{"formula": "SnCuCaGeF12", "sg": "P-3m1, #164", "xc": "ML-r2SCAN+rVV10 and HSE06", "static εr": 5.46}
{"formula": "Zn4As2Se", "sg": "P-4m2", "xc": "ML-r2SCAN and r2SCAN+rVV10", "static εr": 21.8}
{"formula": "FeMn3O8", "sg": "P21/c, #14", "xc": "ML-r2SCAN+U and HSE06", "static εr": 19.6}
{"formula": "InLiTe2", "sg": "I-42d, #122", "xc": "ML-r2SCANh", "static εr": 8.6}
{"formula": "ordered AlInTe2.625S0.375", "sg": "P61, #169", "xc": "ML-r2SCAN", "static εr": 10.8}
{"formula": "CH3CoNa3S7P2", "sg": "P1, #1", "xc": "ML-r2SCAN+rVV10 and HSE06", "static εr": 6.52}
{"formula": "GaSiTe3", "sg": "P-31m, #162", "xc": "ML-r2SCAN and r2SCAN+rVV10", "static εr": 23.5}
{"formula": "BiP3PbO11", "sg": "Cm", "xc": "ML-r2SCAN", "static εr": 13.0}
{"formula": "CZnOS", "sg": "Cmc21", "xc": "ML-r2SCAN", "static εr": 6.01}
{"formula": "Tl2Ho4SrS8", "sg": "Fddd, #70", "xc": "ML-r2SCANh", "static εr": 20.8}
{"formula": "VTeI", "sg": "R3m, #160", "xc": "ML-r2SCAN+rVV10 and HSE06", "static εr": 10.8}
{"formula": "Ga4SiTe4", "sg": "I-4, #82", "xc": "ML-HSEsol", "static εr": 12.3}
{"formula": "CaGa2Sb2O7", "sg": "R32", "xc": "ML-r2SCAN", "static εr": 8.7}
{"formula": "AlBiTe", "sg": "Pnma, #62", "xc": "ML-r2SCAN and r2SCAN+rVV10", "static εr": 13.7}
{"formula": "AlO2H", "sg": "Pnma, #62", "xc": "ML-r2SCAN", "static εr": 8.3}
{"formula": "ordered Cs0.5Rb0.5UPO6", "sg": "Cm, #8", "xc": "ML-r2SCAN", "static εr": 8.8}
{"formula": "SnY2B4O10", "sg": "P21/c, #14", "xc": "ML-r2SCAN and HSE06", "static εr": 13.9}
{"formula": "C11H19Cl2NO3RuS2", "sg": "P-1, #2", "xc": "ML-r2SCAN", "static εr": 4.15}
{"formula": "Al5O3N3", "sg": "Pmm2", "xc": "ML-r2SCAN", "static εr": 6.6}
{"formula": "AuKO2", "sg": "Cmcm, #63", "xc": "ML-r2SCAN", "static εr": 6.34}
{"formula": "Cd6Te2Se3O", "sg": "Cc, #9", "xc": "ML-r2SCAN and r2SCAN+rVV10", "static εr": 11.8}
{"formula": "ordered Hf0.5Zr0.5SnO4", "sg": "Cmmm, #65", "xc": "ML-PBE0", "static εr": 17.6}
{"formula": "BaCo2V2O8", "sg": "R-3", "xc": "ML-r2SCAN+U and HSE06", "static εr": 11.6}
{"formula": "PtC3S7O", "sg": "P21/m", "xc": "ML-r2SCAN and r2SCAN+rVV10", "static εr": 5.78}